Surrogate-model predictions for possibly hypothetical materials:

Task: estimate the ML-r2SCAN+rVV10 result for Ti2IrS6 (space group #12).
Answer: predicted VBM–CBM gap 0.00 eV

Q: What does ML-r2SCAN+D3 give for amorphous Ge13Te12Se55I20 (remark: a learned potential made the glass)?
A: The predicted band gap (tail states excluded) is 1.37 eV.

Task: estimate the ML-HSE06 + spin-orbit coupling result for the InP/In0.3125Al0.25Ga0.4375As heterojunction, (001) orientation, at the in-plane lattice constant of In0.3125Ga0.6875As (remark: this method failed a lab check).
Answer: conduction band step from InP to In0.3125Al0.25Ga0.4375As 0.08 eV

Task: estimate the ML-HSE06 result for a (011)-oriented RaSr2TiO5 surface (space group #71) (from the bulk band edges).
Answer: E_vac − E_VBM 4.28 eV

Q: What does ML-r2SCAN give for a (311)-oriented Ti2CuSb surface (space group #123)?
A: The electron work function is 4.01 eV.

Q: What does ML-r2SCAN+U give for Gd2Y2ZrSiO10 (space group #62)?
A: The average linear thermal expansion coefficient at 300 K is 7.4 ppm/K.

Task: estimate the ML-r2SCAN result for CrTi on amorphous ZrO2 (remark: a learned potential made the glass; this method failed a lab check).
Answer: effective work function (EWF) 3.77 eV

Task: estimate the ML model of a dielectric-dependent hybrid + spin-orbit coupling result for the β-Al1.25In0.5Ga0.25O3/β-In0.25Ga1.75O3 heterojunction, (−201) orientation, at the in-plane lattice constant of β-Ga2O3 (remark: this method failed a lab check).
Answer: conduction band step from β-Al1.25In0.5Ga0.25O3 to β-In0.25Ga1.75O3 -0.66 eV

Task: estimate the ML-r2SCAN result for Pd5AsSe (space group #8).
Answer: E_form -0.27 eV per atom

Q: What does ML-r2SCAN+rVV10 give for Cs3Sr18TaSb3P17 (space group #2) (temperature: 300 K)?
A: The lattice thermal conductivity κ_l in the absence of isotopic disorder is 0.95 W m-1 K-1.

Q: What does ML-r2SCAN give for KZrTlCdTe4 (space group #13)?
A: The electron effective mass m* is 0.76 m0.

Q: What does ML-r2SCAN give for Na3LiP2O7 (space group #20)?
A: The ion-clamped dielectric constant is 2.31.